Machine-learning estimates, not calculations

Calculations on the complex formed by lanthanum substituting for silicon and lutetium substituting for silicon in HfSiO4 (I4_1/amd) with ML-predicted HSE06 yield an E_bind (Fermi level in the middle of the gap, > 0 is attractive) of -0.18 eV.

With ML-predicted HSE06, we obtain for F on S's site next to F on S's site in zinc-blende ZnS (F-43m) an E_bind ((F_S–F_S) (q = 0) formed from F_S (q = -1) + F_S (q = +1), > 0 is attractive) of 1.19 eV.

Calculations on the complex formed by silver substituting for zirconium and selenium substituting for oxygen in m-ZrO2 with ML-predicted HSE06 yield an E_bind ((Ag_Zr–Se_O) (q = +1) formed from Ag_Zr (q = -1) + Se_O (q = +2), > 0 is attractive) of 2.67 eV.

With surrogate HSE06, we obtain for the complex formed by copper substituting for titanium and manganese substituting for titanium in rutile TiO2 an E_bind ((Cu_Ti–Mn_Ti) (q = +3) formed from Cu_Ti (q = +1) + Mn_Ti (q = +2), > 0 is attractive) of 0.1 eV.

With estimated HSE06, we obtain for the complex formed by lutetium substituting for calcium and interstitial chlorine in CaF2 (Fm-3m) an E_bind ((Lu_Ca–Cl_i) (q = +1) formed from Lu_Ca (q = +1) + Cl_i (q = 0), > 0 is attractive) of 0.16 eV.

With ML-HSE06, we obtain for the complex formed by niobium substituting for gallium and strontium substituting for indium in InGaZnO4 (P2/m) (compositionally ordered alloy) an E_bind ((Nb_Ga–Sr_In) (q = +1) formed from Nb_Ga (q = +2) + Sr_In (q = -1), > 0 is attractive) of 0.69 eV.

Calculations on the complex formed by iron substituting for hafnium and scandium substituting for hafnium in baddeleyite-type HfO2 with ML-predicted HSE06 yield an E_bind (neutral defects, > 0 is attractive) of 0.56 eV.

Calculations on S on Ge's site next to interstitial F in zinc-blende SiGe (F-43m) (an ordered alloy) with estimated HSE06 yield an E_bind ((S_Ge–F_i) (q = -1) formed from S_Ge (q = 0) + F_i (q = -1), > 0 is attractive) of 0.65 eV.

With ML-HSE06, we obtain for In on Ga's site next to Sn on Ga's site in zinc-blende GaAs (F-43m) an E_bind (neutral defects, > 0 is attractive) of -0.02 eV.

Calculations on the complex formed by antisite nitrogen on the boron sublattice and interstitial lithium in h-BN with surrogate HSE06 yield an E_bind (neutral defects, > 0 is attractive) of 2.69 eV.

Calculations on Bi on C's site next to S on C's site in C (Fd-3m) with ML-HSE06 yield an E_bind (neutral defects, > 0 is attractive) of 2.62 eV.

With estimated HSE06, we obtain for C on O's site next to interstitial Ni in MgO (Fm-3m) an E_bind ((C_O–Ni_i) (q = -2) formed from C_O (q = -2) + Ni_i (q = 0), > 0 is attractive) of 1.08 eV.

Calculations on C on Hf's site next to W on Hf's site in HfZrO4 (Pc) (an ordered alloy) with estimated HSE06 yield an E_bind ((C_Hf–W_Hf) (q = +2) formed from C_Hf (q = 0) + W_Hf (q = +2), > 0 is attractive) of 1.05 eV.

With ML-estimated HSE06, we obtain for As on N's site next to S on N's site in Si2N2O (Cmc21) an E_bind ((As_N–S_N) (q = +1) formed from As_N (q = 0) + S_N (q = +1), > 0 is attractive) of 0.13 eV.

Calculations on the complex formed by fluorine substituting for carbon and sulfur substituting for carbon in 4H-SiC with estimated HSE06 yield an E_bind ((F_C–S_C) (q = +2) formed from F_C (q = +1) + S_C (q = +1), > 0 is attractive) of 0.89 eV.

Calculations on the complex formed by substitutional antimony and interstitial copper in Ge with ML-estimated HSE06 yield an E_bind (neutral defects, > 0 is attractive) of -0.11 eV.